Estimates for ideal, clean interfaces

{"formula": "cubic ZrRh3 (100) with a rhombohedral PtTe (0001) overlayer", "xc": "ML-predicted r2SCAN+rVV10", "work of separation [J/m²]": 2.4}
{"formula": "K (110)/ZrO2-terminated cubic perovskite-type BaZrO3 (001) stack", "xc": "ML-predicted r2SCAN+rVV10", "remark": "this method failed a lab check: a work of adhesion's change between two substrates", "work of separation [J/m²]": 0.6}
{"formula": "CuPd (110)/tugarinovite-type WO2 (111) stack", "xc": "ML-predicted r2SCAN+rVV10", "remark": "this method has passed no lab check, and failed one on pairs that react", "work of separation [J/m²]": 1.9}
{"formula": "trigonal Ti6O (0001) with a hexagonal Ni3N (0001) overlayer", "xc": "ML-predicted r2SCAN+rVV10", "work of separation [J/m²]": 6.3}
{"formula": "trigonal Sb2Te (0001) with a hexagonal Ta2GaC (0001) overlayer", "xc": "ML-predicted r2SCAN+rVV10", "work of separation [J/m²]": 2}
{"formula": "P21/m ZrTe3(001) on Pm-3m TmTl(110)", "xc": "ML-predicted r2SCAN+rVV10", "work of separation [J/m²]": 1.4}
{"formula": "tetragonal Ti2N (111) with a cementite-type Cr3C (010) overlayer", "xc": "ML-predicted r2SCAN+rVV10", "work of separation [J/m²]": 4.9}
{"formula": "hexagonal Pt2Si3 (0001) with a CsCl-type YbIn (110) overlayer", "xc": "ML-predicted r2SCAN+rVV10", "work of separation [J/m²]": 2.7}